ML-r²SCAN+rVV10 predicts that amorphous Al75Te18Ga7 oxide (remark: a learned potential made the glass) has a density of 3.94 g/cm3.
ML-r²SCAN+rVV10 gives Si0.93Al0.07O0.136N1.22 glass (remark: a learned potential made the glass) a density of 3.01 g/cm3.
ML-r²SCAN+rVV10 predicts that Hf0.81Sr0.19O1.164N0.431 glass (remark: a learned potential made the glass) has a density of 8.65 g/cm3.
ML-r2SCAN gives Fe66Ta23Ni11 glass (remark: a learned potential made the glass) a density of 10.80 g/cm3.
ML-r²SCAN+rVV10 gives Ge20Te52Se28 glass (remark: a learned potential made the glass) a density of 5.03 g/cm3.
ML-r2SCAN predicts that Fe58La26Si16 glass (remark: a learned potential made the glass) has a density of 6.48 g/cm3.
ML-r²SCAN+rVV10 gives Al6Sb6La77Se11 glass (remark: a learned potential made the glass) a density of 6.01 g/cm3.
ML-r²SCAN+rVV10 predicts that 52.3SnO2-34.1ZrO2-13.6La2O3 glass (mol%) (remark: a learned potential made the glass) has a density of 6.12 g/cm3.
ML-r²SCAN+rVV10 predicts that amorphous Nb35As34Se31 (remark: a learned potential made the glass) has a density of 5.80 g/cm3.
ML-r²SCAN+rVV10 predicts that amorphous Sc55La45 oxide (remark: a learned potential made the glass) has a density of 5.18 g/cm3.
ML-r²SCAN+rVV10 gives 85SiO2-15ZnO glass (mol%) (remark: a learned potential made the glass) a density of 2.50 g/cm3.
ML-r²SCAN+rVV10 gives amorphous In52Zn27W21 oxide (remark: a learned potential made the glass) a density of 6.73 g/cm3.